Surrogate-model predictions

ML-estimated HSE06 run on cubic GaP, Re_Ga-Y_Ga complex (remark: shallow levels aren't counted) finished: E(+2/+1) − E_VBM = 0.43 eV
ML-estimated HSE06 run on tungstenite (WS2) (P63/mmc), complex of a Fe interstitial and a Mn interstitial finished: binding energy evaluated at the conduction band's bottom = 0.43 eV
ML-predicted HSE06 run on TiO2 (I41/amd), Bi_int^+1, anatase finished: rate-limiting migration barrier = 1.05 eV
ML-predicted HSE06 run on cubic ZnS, Al occupying one Zn site in the first coordination shell of interstitial Co (remark: shallow levels aren't counted) finished: +3/+2 level, VBM-referenced = 0.13 eV
surrogate HSE06 run on α-quartz SiO2, P_Si-H_i complex (remark: shallow levels aren't counted) finished: +2/0 level, VBM-referenced = 3.31 eV
ML-predicted HSE06 run on monoclinic HfO2, extra, interstitial copper atom beside aluminum replacing a hafnium atom (remark: shallow levels aren't counted) finished: transition level above valence band (+2/+1) = 0.81 eV
ML-predicted HSE06 run on hexagonal La2O3, Cd_La-Si_La pair (remark: shallow levels aren't counted) finished: thermodynamic +2/+1 level above the valence band = 0.68 eV
estimated HSE06 run on 4H-SiC, Sn on the Si sublattice next to Ga on the Si sublattice (remark: shallow levels aren't counted) finished: ε(0/-1) referenced to the valence band edge = 0.29 eV
estimated r2SCAN run on wurtzite AlN, 0 state of the interstitial Hf atom finished: activation energy for migration = 2.01 eV
ML-predicted HSE06 run on wurtzite ZnO (P63mc), Br on O's site next to interstitial Cr finished: binding energy (positive if they attract) (Br_O(+1) + Cr_i(+1) → Br_O–Cr_i(+2)) = -0.55 eV
ML-predicted HSE06 run on molybdenite (MoS2) (P63/mmc), complex of Li in place of one Mo atom and a Mo_i interstitial (remark: shallow levels aren't counted) finished: +1/0 level, VBM-referenced = 0.1 eV
estimated HSE06 run on α-BeO, F on the O site paired with a Ta_Be substitution (remark: shallow levels aren't counted) finished: thermodynamic +4/+3 level above the valence band = 2.5 eV
ML-estimated HSE06 run on cubic diamond (C), first-neighbour pair formed by one Cu atom in an interstitial position and Ge occupying one C site finished: binding energy evaluated at the conduction band's bottom = 0.49 eV
ML-estimated HSE06 run on zinc-blende GaSb, Sr on Ga's site next to interstitial C finished: binding energy at E_F = mid-gap = 0.42 eV
ML-estimated HSE06 run on silicon, Pd substituting for Si paired with an extra, interstitial Co atom finished: binding energy (positive if they attract) (Pd_Si(-1) + Co_i(0) → Pd_Si–Co_i(-1)) = 1.17 eV
ML-estimated HSE06 run on β-Si3N4, complex of Si on the N site and a Sn atom occupying a Si site (remark: shallow levels aren't counted) finished: (+2/+1) level measured from the valence band maximum = 1.53 eV
ML-estimated r2SCAN run on tetragonal ZrO2, W atom at an interstitial site [+2] finished: activation energy for migration = 2.23 eV
surrogate r2SCAN run on Sc2O3 (Ia-3), Sc-site Li with an adjacent Sc vacancy in charge state -5, bixbyite finished: diffusion barrier = 1.89 eV
estimated HSE06 run on rutile SnO2 (P42/mnm), C on O's site next to Nb on Sn's site finished: binding energy of the -1 complex = 0.64 eV
ML-estimated HSE06 run on beta-Ga2O3 (C2/m), 1NN complex of Ti substituting for Ga with K substituting for Ga finished: charge-neutral pair binding energy = 2.96 eV
ML-estimated HSE06 run on rock-salt MgO, Cl on O's site next to interstitial Ni (remark: shallow levels aren't counted) finished: (+2/+1) level measured from the valence band maximum = 3.54 eV
ML-predicted HSE06 run on C-type Y2O3, vacancy of Y next to interstitial Co (remark: shallow levels aren't counted) finished: ε(+2/0) referenced to the valence band edge = 1.07 eV
ML-estimated HSE06 run on sinoite (Si2N2O), 1NN complex of the N monovacancy with a single O vacancy finished: binding energy (positive if they attract) (v_N(+1) + v_O(0) → v_N–v_O(+1)) = 0.41 eV
ML-r2SCAN run on ZnTe (F-43m), interstitial Al diffusion, zinc-blende, charge +3 finished: energy barrier for diffusion (excluding formation) = 1.05 eV
surrogate HSE06 run on zinc-blende GaAs (F-43m), Si on Ga's site next to W on Ga's site finished: neutral binding energy = 0.4 eV
ML-predicted HSE06 run on α-SnO (P4/nmm), Te substituting for O paired with one F atom in an interstitial position at nearest-neighbour distance finished: charge-conserving binding energy for Te_O(0) + F_i(+1) → Te_O–F_i(+1) = 0.42 eV
surrogate HSE06 run on fluorite CaF2, complex of strontium replacing a calcium atom and interstitial potassium finished: stabilization energy of the pair in Sr_Ca(+1) + K_i(+1) → Sr_Ca–K_i(+2) = -0.15 eV
estimated HSE06 run on SiGe, ordered as zinc blende (the real alloy is random), 1NN complex of interstitial O with S on the Ge sublattice finished: binding energy for all-neutral constituents = 0.71 eV
surrogate r2SCAN run on BN (F-43m), Ge interstitial with charge 0, zinc-blende finished: kinetic barrier to long-range diffusion = 1.92 eV
surrogate r2SCAN run on In0.5Ga0.5As, with In and Ga in alternate (001) planes (the real alloy is mostly random), 0 state of the Pt interstitial finished: kinetic barrier to long-range diffusion = 0.49 eV
ML-HSE06 run on diamond-cubic Ge (Fd-3m), Be on the Ge site next to La in place of one Ge atom (remark: shallow levels aren't counted) finished: transition level above valence band (0/-1) = 0.18 eV
surrogate r2SCAN run on HfSiO4, interstitial Au atoms [+3], zircon-type finished: hopping barrier for long-range diffusion = 0.94 eV